Estimates for ideal, clean interfaces

- Pmmn RuB₂(001) with a P6̄2m Pd₂Si(112̄1) overlayer: ML-estimated r²SCAN+rVV10 work of separation per unit area 3.5 J m⁻²
- Fd-3m YPt2(111) on I4122 CdAs2(100): ML-estimated r²SCAN+rVV10 (remark: this method failed a lab check: work of separation) work of separation per unit area 2.4 J m⁻²
- Pm3̄m Sr₃SnO(100) with a P6/mmm YSi₂(101̄1) overlayer: ML-estimated r²SCAN+rVV10 work of separation per unit area 1.3 J m⁻²
- Ti(0001)/B-terminated aluminium diboride-type NbB₂(0001) stack: ML-estimated r²SCAN+rVV10 (remark: this method has passed no lab check, and failed one on pairs that react) interface separation energy 7.2 J m⁻²
- Pm3̄m YMg(100) with a Pm3̄m ErMg(110) overlayer: ML-estimated r²SCAN+rVV10 work of separation per unit area 2 J m⁻²
- Fm3̄m RbCl(110) with a Pm3̄m NbIr₃(100) overlayer: ML-estimated r²SCAN+rVV10 (remark: this method failed a lab check: work of separation) work of separation per unit area 0.6 J m⁻²
- P-3m1 PdTe2(0001) on P63/mmc NiAs(10-11): ML-estimated r²SCAN+rVV10 work of separation per unit area 1.3 J m⁻²
- Pm3̄m CsPbCl₃(100) with a P4/mmm CuAu(001) overlayer: ML-estimated r²SCAN+rVV10 (remark: this method failed a lab check: work of separation) work of separation per unit area 0.8 J m⁻²
- R3m NiS(112̄0) with a Pm3̄m Cu₃Au(110) overlayer: ML-estimated r²SCAN+rVV10 work of separation per unit area 1.9 J m⁻²
- Pm-3m CuAu3(100) on P63/mcm Hf5Ge3(0001): ML-estimated r²SCAN+rVV10 work of separation per unit area 4 J m⁻²
- Fm3̄m TbTe(100) with a Pm3̄m TiRe(100) overlayer: ML-estimated r²SCAN+rVV10 work of separation per unit area 2.7 J m⁻²
- P6₃/mmc WSe₂(0001) with a P4₂/mnm Ti₂N(111) overlayer: ML-estimated r²SCAN+rVV10 (remark: this method failed a lab check: work of separation) work of separation per unit area 1.2 J m⁻²